Estimates for ideal, clean interfaces

Q: What does ML-predicted r2SCAN+rVV10 give for Fm-3m Ag(110) on Fd-3m MgAl2O4(100) (remark: this method failed a lab check: work of separation)?
A: The work of separation per unit area is 1.13 J/m2.

Q: What does ML-predicted r2SCAN+rVV10 give for cubic DyH<sub>2</sub>(111)/tetragonal La<sub>2</sub>O<sub>2</sub>Te(101) (remark: this method failed a lab check: work of separation)?
A: The work of separation per unit area is 0.68 J/m2.